{"formula": "glassy Si₀.₇Al₀.₃O₁.₃N₀.₃₆₇", "xc": "an ML model of a learned potential", "density (d) [g/cc]": 2.58}
{"formula": "amorphous As97Mg3 oxynitride with 35% N", "xc": "an ML model of a learned potential", "density (d) [g/cc]": 3.95}